ML estimates for materials that may not exist (not calculations):

Within ML-HSE06 hybrid DFT, MgHg8Zn7O16 (C2/m, #12) is found to have an E_form of -0.90 eV per atom. The (0001) surface of HgAl2Se2 (R-3m) (from the bulk band edges) was studied in ML-HSE06 hybrid DFT, where its ionization potential (IP) equals 5.87 eV. Cd2SeTe(110) with a CuS overlayer was studied in ML-r2SCAN meta-GGA, where its interfacial energy per unit area (γ_int) equals 0.44 J/m2. Within ML-HSE06 + spin-orbit coupling, an In0.3125Ga0.6875As0.25Sb0.75/In0.3125Al0.6875As0.25Sb0.75 heterostructure, strained to GaAs (001) (remark: this method failed a lab check) is found to have a conduction band discontinuity ΔEc (positive if higher in In0.3125Al0.6875As0.25Sb0.75) of 0.09 eV. Within ML-r²SCAN with HSE06 band edges, ZnO(0001) with a NiSi2 overlayer (remark: this method failed a lab check) is found to have an Ec − EF at the interface of -0.63 eV. Within ML-RPBE, the (10-11) surface of FeNi4Ga3 (R3, #146) is found to have a ΔE_H (RPBE) of -0.37 eV. Within an ML model of a dielectric-dependent hybrid + spin-orbit coupling, a β-AlInxGa1−xO3 (x = 0.25)/β-Al1.25In0.5Ga0.25O3 heterostructure, strained to β-AlGaO3 (001) (remark: this method failed a lab check) is found to have a valence band discontinuity ΔEv (positive if higher in β-AlIn0.25Ga0.75O3) of -0.09 eV. Within ML-r2SCAN meta-GGA, the (100) surface of LuCo9Si2 (I4_1/amd, #141) is found to have a r²SCAN adsorption energy of HCOO of -3.11 eV.